Estimates, from a fitted model

# ML-estimated Young modulus [gigapascals]; ML-estimated characteristic Debye temperature [K]; ML-estimated thermal conductivity [W/(cm K)]; ML-estimated indentation hardness [GPa]; ML-estimated volume per atom [Å³]
Nb0.05Ta0.95B1.92, 547, 650, 0.71, 25.6, 8.91
CrRh8, 362, 470, 0.8, 1.85, 13.67
BaGa4Te7, 42.1, 180, 0.0063, 2.70, 32.4
Ni4Sb9.72Ge2.28, 107, 250, 0.18, 4.56, 21.7
Dy2Ni1.94Cd0.85Zn0.15, 90, 240, 0.19, 4.06, 19.80
Zn2Si3Sr4SO15, 104, 450, 0.015, 5.6, 13.60
H3Ta2C3Sb2, 77, 250, 0.10, 5.4, 14.21
Sm2CaAl2O7 (space group I4/mmm), 262, 610, 0.035, 12.7, 11.20
IrFe3N, 235, 350, 0.10, 7.2, 11.32
Nb2O4.75S0.25, 162, 460, 0.021, 7.4, 13.86
Ti0.02V0.98C, 449, 930, 0.38, 30.9, 9.32
Fe5Rh4Ru, 198, 370, 0.41, 2.94, 13.33
Dy3Nb0.69Ta0.31O7, 200, 430, 0.010, 8.6, 13.29
EuH6N4F6, 30.0, 280, 0.018, 1.65, 10.32
La3BS3O3, 101, 330, 0.022, 5.0, 18.55
Nb2PbN, 152, 260, 0.16, 3.57, 15.79
Ti2Pr3B2As3 (space group Fm-3m), 151, 340, 0.032, 8.4, 19.48
Au0.4Co0.6, 152, 270, 0.41, 2.30, 13.58
Ti0.68V0.32C, 478, 900, 0.27, 32.4, 9.94
Al2SrSm2Se7, 63, 230, 0.0068, 3.34, 25.7
Dy(SiPt2)4, 176, 260, 0.08, 7.7, 15.55
TiC0.49N0.51, 489, 940, 0.49, 27.7, 9.91
Zr3Ti2In3C2, 193, 400, 0.23, 4.91, 17.56
MnFe2, 210, 440, 0.18, 5.2, 12.10
Ti6GaSiC4, 314, 730, 0.27, 5.1, 12.21
Cr2CO (space group P63/mmc), 306, 640, 0.13, 13.6, 9.23
Ta0.33Fe0.335Si0.01Al0.325, 252, 400, 0.069, 12.4, 14.29
Ti0.47W0.53C, 517, 680, 0.34, 29.2, 10.15
DyFeSn, 112, 270, 0.030, 3.95, 20.8
MnSi5N8F6 (space group Fdd2), 63, 420, 0.055, 6.9, 14.31
Ga2B, 142, 400, 0.49, 6.6, 13.97
Mg2Ge0.65Si0.35, 106, 500, 0.039, 5.3, 21.5